Example 2.3. O9Sc2Te2 has an ML-estimated formation enthalpy of -2.21 eV atom⁻¹.

The tabulated ML-estimated enthalpy of formation ΔH_f of Cu10V7 is 0.06 eV/atom.